Machine-learning estimates, not calculations

{"formula": "VTc(111) [Pm-3m] on a PtCoO2(0001) [R-3m] substrate", "xc": "surrogate r2SCAN+rVV10", "interface separation energy [J m-2]": 6.38}
{"formula": "Pt2B(0001) [P6_3/mmc] on a C(100) [Fd-3m] substrate", "xc": "surrogate r2SCAN+rVV10", "remark": "this method failed a lab check: work of separation", "interface separation energy [J m-2]": 3.87}
{"formula": "Pnma Ni2Si(101) on P4/nmm HfSiS(001)", "xc": "surrogate r2SCAN+rVV10", "interface separation energy [J m-2]": 1.26}
{"formula": "Pt(111) [Fm-3m] on an YNi2(111) [Fd-3m] substrate", "xc": "surrogate r2SCAN+rVV10", "interface separation energy [J m-2]": 4.66}